Estimated by a model fitted to DFT

Hf2Ge(101) deposited on triclinic HfZrO4(001) [baddeleyite (001)] by surrogate r2SCAN+rVV10 (remark: this method failed a lab check: work of separation) → work of separation per unit area 2.1 J m-2
ZrRu(100) deposited on VRh3(110) by surrogate r2SCAN+rVV10 → work of separation per unit area 5.01 J m-2
Tl(0001) on MgO(001) (rock salt structure) by surrogate r2SCAN+rVV10 (remark: this method failed a lab check: a work of adhesion's change between two substrates) → interface separation energy 0.41 J m-2
PdGa(110) deposited on PbF2(110) by surrogate r2SCAN+rVV10 (remark: this method failed a lab check: work of separation) → work of separation per unit area 0.47 J m-2
TmTl(110) deposited on BaNb4O6(001) by surrogate r2SCAN+rVV10 → work of separation per unit area 2.07 J m-2
Pbcn Mo2C(010) on I4/mmm Y2BiO2(001) by surrogate r2SCAN+rVV10 → work of separation per unit area 2.72 J m-2
ZrTe(10-11) deposited on Sc2C(10-10) by surrogate r2SCAN+rVV10 → work of separation per unit area 1.97 J m-2
PrPt2(110) deposited on GdTaO4(001) by surrogate r2SCAN+rVV10 (remark: this method failed a lab check: work of separation) → work of separation per unit area 1.5 J m-2
Ru7B3(0001) deposited on SnSb2Te4(0001) by surrogate r2SCAN+rVV10 (remark: this method failed a lab check: work of separation) → work of separation per unit area 2.77 J m-2
Fe4N(111) deposited on Cu3Ge(100) by surrogate r2SCAN+rVV10 → work of separation per unit area 3.7 J m-2
Sr2Ta2O7(010) deposited on MgSiAs2(101) by surrogate r2SCAN+rVV10 → work of separation per unit area 0.73 J m-2
P6322 Ni3N(0001) on P-3m1 TiS2(0001) by surrogate r2SCAN+rVV10 (remark: this method failed a lab check: work of separation) → work of separation per unit area 2.08 J m-2
Cu(100) deposited on HfN(100) by surrogate r2SCAN+rVV10 → work of separation per unit area 2.45 J m-2
Pd13Te3(111) deposited on Ti6O(0001) by surrogate r2SCAN+rVV10 → work of separation per unit area 4.53 J m-2
P63mc PbI2(0001) on Pnma YCuS2(100) by surrogate r2SCAN+rVV10 → work of separation per unit area 0.25 J m-2
BaHBr(001) deposited on NaI(100) by surrogate r2SCAN+rVV10 → work of separation per unit area 0.47 J m-2